Approximate values from a learned model for real and hypothetical materials (not first-principles results).

[ML-r2SCAN+rVV10] AlCdNaSrTe4 [No. 82], (101) face: surface energy per unit area = 0.42 J/m2
[ML-DFT-r2SCAN] Cr2ErNaO8 [No. 11] (remark: 4f levels left out): estimated band gap = 2.67 eV